Approximate values from a learned model for materials that may not exist.

ML-r²SCAN+rVV10 run on Y4TlInPd2 (space group R3m) finished: heat of formation = -0.69 eV atom⁻¹